Surrogate-model predictions for materials that may not exist (not calculations):

ML-DFT-r2SCAN gives ZnRu34O2 (No. 164) an atomic volume of 13.2 Å3/atom.

ML-DFT-r2SCAN gives Y3HfV2O9 (No. 21) an elastic modulus of 208 GPa.

ML-r2SCAN+rVV10 shifted to the HSE06 gap predicts that C8H13SrCl2N5O4 (No. 2) has a long-wavelength birefringence of 0.242.

ML-DFT-HSE06 predicts that SrCuV2O7 (No. 14) has an electronic polarizability of 16.7 Å³ per formula unit.